Estimated by a model fitted to DFT

Pm-3m YZn(111) on I4/mmm Sr4P2O(110); estimated r2SCAN+rVV10 (remark: this method failed a lab check: work of separation); work of separation W_sep 1.32 J/m²
Ag2F(01-11)/TiB2(10-12) stack; estimated r2SCAN+rVV10; work of separation W_sep 3.2 J/m²
Pt(001)/Al2O3(11−20) (corundum structure); estimated r2SCAN+rVV10 (remark: this method failed a lab check: a work of adhesion's change between two substrates); work of separation W_sep 1.45 J/m²
Ti8Se3(001)/MoB(001) stack; estimated r2SCAN+rVV10; work of separation W_sep 3.56 J/m²
R-3m Bi(0001) on P-3m1 ZrTe2(0001); estimated r2SCAN+rVV10; work of separation W_sep 0.37 J/m²
Pm-3m YAg(111) on Pnma SrCaGe(100); estimated r2SCAN+rVV10 (remark: this method failed a lab check: work of separation); work of separation W_sep 1.39 J/m²
VTc(110)/MgCl2(0001) stack; estimated r2SCAN+rVV10 (remark: this method failed a lab check: work of separation); work of separation W_sep 0.2 J/m²
Hf3Te2(001)/Bi2Ir2O7(100) stack; estimated r2SCAN+rVV10; work of separation W_sep 0.55 J/m²
Tl(10-10)/KNbO3(010) stack; estimated r2SCAN+rVV10 (remark: this method failed a lab check: work of separation); work of separation W_sep 0.46 J/m²
C2/m NbSb2(10-1) on Fm-3m Rb2PtCl6(110); estimated r2SCAN+rVV10 (remark: this method failed a lab check: work of separation); work of separation W_sep 0.45 J/m²
NiSb(0001)/HoRh(100) stack; estimated r2SCAN+rVV10; work of separation W_sep 3.84 J/m²
Nb3Se4(10-10)/Ni3Si(100) stack; estimated r2SCAN+rVV10; work of separation W_sep 2.16 J/m²
P4/nmm ZrS(001) on F-43m BeS(100); estimated r2SCAN+rVV10 (remark: this method failed a lab check: work of separation); work of separation W_sep 0.94 J/m²
I4/mmm In(001) on Pa-3 PdAs2(100); estimated r2SCAN+rVV10; work of separation W_sep 1.41 J/m²
PbTe(111)/Mg3Sb2(0001) stack; estimated r2SCAN+rVV10; work of separation W_sep 0.89 J/m²
TiN(001)/AlF3(10−10) (rhombohedral trifluoride structure); estimated r2SCAN+rVV10 (remark: this method failed a lab check: a work of adhesion's change between two substrates); work of separation W_sep 0.45 J/m²
ThOS(001)/InS(100) stack; estimated r2SCAN+rVV10; work of separation W_sep 0.45 J/m²
NbFeSb(110)/La2O2Se(01-11) stack; estimated r2SCAN+rVV10; work of separation W_sep 1.15 J/m²
Pm-3m TaIr3(100) on P63/mcm Sc5Si3(10-10); estimated r2SCAN+rVV10; work of separation W_sep 5.2 J/m²
TiH2(101)/Au(110) stack; estimated r2SCAN+rVV10; work of separation W_sep 2.1 J/m²
Na2S(111)/Si(111) stack; estimated r2SCAN+rVV10; work of separation W_sep 0.74 J/m²
HfH2(101)/Cu(100) stack; estimated r2SCAN+rVV10; work of separation W_sep 2.55 J/m²
P6/mmm LaZn5(10-10) on Fm-3m LaH2(110); estimated r2SCAN+rVV10; work of separation W_sep 1.86 J/m²
Rh(001) on Li3PO4(110) (lithiophosphate structure); estimated r2SCAN+rVV10 (remark: this method failed a lab check: a work of adhesion's change between two substrates); work of separation W_sep 0.69 J/m²